# Values estimated by a neural network

With ML-r²SCAN, we obtain for HfCrMoAl [F4̄3m, cubic] an interband ε2 (1.25 eV) of 28.6.
With ML-r²SCAN, we obtain for LaTaB₄ [P6/mmm, hexagonal] an interband ε2 (1.25 eV) of 32.7.
Calculations on Zn4Sb2Ir2Au [I4/mmm] with ML-r2SCAN+rVV10 yield an interband ε2 (1.25 eV) of 23.3.
Calculations on BaErMo₃PtAu₁₁ [P6̄m2, hexagonal] with ML-r²SCAN yield an interband ε2 (1.25 eV) of 29.2.
With ML-r²SCAN, we obtain for Ta₄Al₂Ni₄Pt₂S [Cc, monoclinic] an interband ε2 (1.25 eV) of 28.8.
With ML-r²SCAN, we obtain for Be₂PtP [Amm2, orthorhombic] an interband ε2 (1.25 eV) of 10.1.
Calculations on Sr₂Pt₆GaSi [R3m, rhombohedral] with ML-r²SCAN yield an interband ε2 (1.25 eV) of 23.8.
Calculations on SrRhPdP₂ [I4̄m2, tetragonal] with ML-r²SCAN yield an interband ε2 (1.25 eV) of 17.4.
With ML-r2SCAN+rVV10, we obtain for Ca₃Y₂BeAgO₃ [I4̄3m, cubic] an interband ε2 (1.25 eV) of 11.7.
With ML-r²SCAN, we obtain for CaCu₂Mg₅ [Immm, orthorhombic] an interband ε2 (1.25 eV) of 18.8.
Calculations on Zr₂PdIn₁₆ [R3m, rhombohedral] with ML-r²SCAN yield an interband ε2 (1.25 eV) of 55.9.
With ML-r²SCAN, we obtain for TaNb₂Ir [Ama2, orthorhombic] an interband ε2 (1.25 eV) of 45.8.